{"compound": "Mo5Sb3N", "space_group": "P63/mcm", "method": "ML-DFT-r2SCAN", "inverse volume compressibility [GPa]": 167}
{"compound": "Co₆Sn₆Y", "space_group": "P6/mmm", "method": "ML-DFT-r2SCAN", "inverse volume compressibility [GPa]": 111}
{"compound": "AlLa₂PdPtRh", "space_group": "P6̄2m", "method": "ML-DFT-r2SCAN", "inverse volume compressibility [GPa]": 101}
{"compound": "Al₃Ir₂Sc", "space_group": "P6/mmm", "method": "ML-DFT-r2SCAN", "inverse volume compressibility [GPa]": 162}
{"compound": "Y2ScPt4Ga3", "space_group": "C2/m", "method": "ML-DFT-r2SCAN", "inverse volume compressibility [GPa]": 130}
{"compound": "TmMn4Al8", "space_group": "I4/mmm", "method": "ML-DFT-r2SCAN", "inverse volume compressibility [GPa]": 97}
{"compound": "HfMo₈O₃₂Zr₇", "space_group": "I4̄2m", "method": "ML-r2SCAN+U", "inverse volume compressibility [GPa]": 255}
{"compound": "La₈NiS₄Se₃", "space_group": "R3̄m", "method": "ML-DFT-r2SCAN", "inverse volume compressibility [GPa]": 74}